All values below are estimates from a machine-learned model of what the named method would give, not calculations or measurements. Some random noise has been added.

Within estimated HSE06, the binding energy (neutral pair relative to its separate neutral parts, positive if bound) for interstitial Co as a nearest neighbour of the In_Ge substitutional defect in rutile GeO2 comes to 3.7 eV.
With the estimated HSE06 functional, the binding energy for the Cl_i defect in the first coordination shell of the Al_Sc substitutional defect in bixbyite Sc2O3 (remark: all defects neutral) works out to about 0.99 eV.
According to estimated HSE06, the binding energy for a defect pair in monolayer MoTe2 with the Nb-on-Te substitution next to one Ge atom in place of a host Te atom (remark: all defects neutral) equals about 1.0 eV.
Density functional theory with estimated HSE06 puts the pair dissociation energy (energy needed to split the neutral pair into isolated neutral defects) for the product of a single Nb interstitial falling into a single As vacancy in AlAs at 2.56 eV.
According to estimated HSE06, the pair binding energy (neutral charge states, negative if unbound) for an extra Pd atom between lattice sites in the first coordination shell of Br at a site normally held by N in Si3N4 (P63/m) equals about 0.5 eV.
The estimated HSE06 prediction for the defect binding energy (pair and separate parts all uncharged, positive means bound) of H on the O sublattice and the Zr_i defect in adjacent positions in the cuprite Cu2O lattice is about 0.9 eV.
The estimated HSE06 data give the pair stabilization energy (energy saved by combining two neutral defects into a neutral complex) for a single Pt atom replacing B in the first coordination shell of H at a site normally held by As in zinc-blende BAs as 3.7 eV.
As for the 1NN complex of an extra vanadium atom between lattice sites with N substituting for O in La2O3 (P-3m1), the association energy (energy released on pairing, with all species neutral) with estimated HSE06 comes out at 4.38 eV.
The pair binding energy that estimated HSE06 assigns to a vacant O site in the first coordination shell of Fe substituting for Hf in hafnon, HfSiO4 (remark: all defects neutral) is 4.74 eV.
Estimated HSE06 binding energy (drop in energy from two distant neutral defects to one neutral pair) for bulk 2H-MoS2 with an interstitial Pt atom sitting right next to Y on the Mo sublattice: 1.5 eV.
The estimated HSE06 pair stabilization energy (energy saved by combining two neutral defects into a neutral complex) for the 1NN complex of the Zr-on-Ga substitution with an empty Ga lattice site in GaSb is 0.9 eV.
Estimated HSE06 predicts the neutral-pair binding energy for an extra Ti atom between lattice sites with one Cl atom in an interstitial position as its nearest neighbour in bulk 2H-WS2 to be 1.9 eV.
What does estimated HSE06 give for the defect-pair binding energy (all species neutral, positive for attraction) of an interstitial F atom immediately neighbouring C at a site normally held by O in fluorite CeO2? 0.6 eV.
If you need the binding energy (cost of moving the two defects far apart, all species neutral) for substitutional Re on the Zr site adjacent to the Bi-on-O substitution in ZrO2 (P21/c), estimated HSE06 gives 1.9 eV.
Q: What is the estimated HSE06 pairing energy (isolated neutral defects minus neutral pair, positive if bound) for the Al-on-Ge substitution and substitutional P on the O site side by side in rutile GeO2? A: about 1.4 eV.
Within estimated HSE06, the neutral binding energy (referenced to the two isolated neutral defects, positive if pairing is favoured) for an interstitial Sc atom directly beside Si occupying one N site in BN (P63/mmc) comes to 3.8 eV.
With the estimated HSE06 functional, the binding energy (drop in energy from two distant neutral defects to one neutral pair) for an extra Pt atom between lattice sites captured by the O monovacancy in La2O3 (P-3m1) works out to about 4.0 eV.
